Machine-learning estimates, not calculations

[ML-HSE] α-Al2O3 (space group R-3c), complex of a substitutional C impurity at the Al site and a substitutional Sn impurity at the Al site: binding energy E_b (C(Al)× + Sn(Al)• → (C(Al)-Sn(Al))•, energy cost of separating the pair) = 0.74 eV
[estimated HSE] monoclinic ZnGaInO4 (space group P2/m), complex of a substitutional Mn impurity at the Zn site and a substitutional Sn impurity at the In site, ordered alloy: binding energy E_b (neutral defects, energy cost of separating the pair) = -0.04 eV
[ML-estimated HSE] beta-Si3N4 (space group P63/m), complex of a substitutional Cd impurity at the Si site and the Si self-interstitial: binding energy E_b (Cd(Si)′′ + Si(i)• → (Cd(Si)-Si(i))′, energy cost of separating the pair) = 1.9 eV
[ML-HSE] hexagonal BN, complex of a substitutional In impurity at the B site and a substitutional Mo impurity at the B site: binding energy E_b (Fermi level at the valence band maximum, energy cost of separating the pair) = 0.15 eV
[surrogate HSE] 2H-WSe2 (space group P63/mmc), interstitial Be next to interstitial Se: binding energy E_b (neutral defects, energy cost of separating the pair) = 0.53 eV
[surrogate HSE] beta-Ga2O3 (space group C2/m), complex of a substitutional Ge impurity at the Ga site and a substitutional K impurity at the Ga site: binding energy E_b (Fermi level at the host's own trapped hole's level, energy cost of separating the pair) = -0.1 eV
[estimated HSE] m-HfO2, complex of a substitutional La impurity at the Hf site and K in an interstitial position: binding energy E_b (La(Hf)′ + K(i)′ → (La(Hf)-K(i))′′, energy cost of separating the pair) = 0.14 eV
[surrogate HSE] MgO, complex of a substitutional N impurity at the O site and Li in an interstitial position: binding energy E_b (Fermi level in the middle of the gap, energy cost of separating the pair) = 0.75 eV
[ML-predicted HSE] GaN, complex of a substitutional Ca impurity at the Ga site and a substitutional Sc impurity at the Ga site: binding energy E_b (Ca(Ga)• + Sc(Ga)× → (Ca(Ga)-Sc(Ga))•, energy cost of separating the pair) = 0.07 eV
[ML-HSE] rhombohedral AlLaO3 (space group R-3c), complex of a substitutional S impurity at the O site and a substitutional Si impurity at the Al site: binding energy E_b (Fermi level in the middle of the gap, energy cost of separating the pair) = 0.17 eV
[ML-HSE] monoclinic ZrHfO4 (space group Pc), complex of a substitutional K impurity at the Zr site and a substitutional Ta impurity at the Hf site, ordered alloy: binding energy E_b (K(Zr)• + Ta(Hf)• → (K(Zr)-Ta(Hf))••, energy cost of separating the pair) = 0.19 eV
[ML-estimated HSE] 2H-MoS2 (space group P63/mmc), complex of a substitutional Sr impurity at the Mo site and a substitutional Ta impurity at the Mo site: binding energy E_b (neutral defects, energy cost of separating the pair) = 0.52 eV
[ML-estimated HSE] Si, complex of a substitutional Cd impurity and Cl in an interstitial position: binding energy E_b (Fermi level at the conduction band minimum, energy cost of separating the pair) = 1.29 eV
[ML-HSE] GaAs, complex of a substitutional Nb impurity at the Ga site and a substitutional Sb impurity at the Ga site: binding energy E_b (Fermi level at the conduction band minimum, energy cost of separating the pair) = 0.21 eV
[ML-HSE] rutile TiO2, complex of a substitutional F impurity at the O site and Ni in an interstitial position: binding energy E_b (F(O)× + Ni(i)× → (F(O)-Ni(i))×, energy cost of separating the pair) = 0.11 eV
[ML-HSE] monoclinic ZrO2 (space group P21/c), complex of a substitutional C impurity at the O site and Li in an interstitial position: binding energy E_b (C(O)•••• + Li(i)• → (C(O)-Li(i))•••••, energy cost of separating the pair) = -0.24 eV